Surrogate-model predictions

rutile SnO2, single Mg atom replacing Sn with Ca occupying one Sn site as its nearest neighbour | ML-predicted HSE06 (remark: shallow levels aren't counted) | E(+1/0) − E_VBM: 0.26 eV
hexagonal BN, one P atom in place of a host B atom directly beside substitutional P on the B site | ML-predicted HSE06 (remark: shallow levels aren't counted) | transition level above valence band (+1/0): 3 eV
bixbyite In2O3, nearest-neighbour pair of the Al_In substitutional defect and Sc substituting for In | ML-estimated HSE06 (remark: shallow levels aren't counted) | transition level for +1/0 relative to the VBM: 0.58 eV
low quartz (SiO2), Be replacing a Si atom next to Be on the Si site | ML-HSE06 (remark: shallow levels aren't counted) | -1/-2 ionization level above the VBM: 3.42 eV
zircon-type HfSiO4, nearest-neighbor pair of a carbon atom at an interstitial site and silicon on the hafnium site | ML-HSE06 (remark: shallow levels aren't counted) | ε(+4/+2) above the valence band maximum: 2.25 eV
HfO2 (Pca21), nearest-neighbour configuration of the Ca_Hf substitutional defect and Fe at an interstitial site | ML-estimated HSE06 (remark: shallow levels aren't counted) | transition level above valence band (+1/0): 2.37 eV
monoclinic Ga2O3, Nb_Ga-Co_i pair | surrogate HSE06 (remark: shallow levels aren't counted) | thermodynamic charge transition level (+3/+2) from the valence band: 2.34 eV
InGaZnO4 (P2/m), Sb substituting for Ga directly beside the Na_Ga substitutional defect, an ordered alloy | ML-predicted HSE06 (remark: shallow levels aren't counted) | +2/+1 level, VBM-referenced: 0.13 eV
wurtzite AlN, nearest-neighbor pair of interstitial Na and B in place of one Al atom | ML-HSE06 (remark: shallow levels aren't counted) | +2/+1 level, VBM-referenced: 0.12 eV
theta-Al2O3 (C2/m), extra Mn atom between lattice sites paired with one Ta atom in place of a host Al atom at nearest-neighbour distance | ML-HSE06 (remark: shallow levels aren't counted) | +4/+3 level relative to the VBM: 1.97 eV
orthorhombic Si2N2O, complex of substitutional Ga on the Si site and N substituting for Si at nearest-neighbour separation | surrogate HSE06 (remark: shallow levels aren't counted) | -1/-2 ionization level above the VBM: 3.84 eV
zinc-blende ZnS (F-43m), zinc vacancy next to an extra, interstitial nitrogen atom | ML-HSE06 (remark: shallow levels aren't counted) | location of ε(0/-1) above the valence band edge: 1.42 eV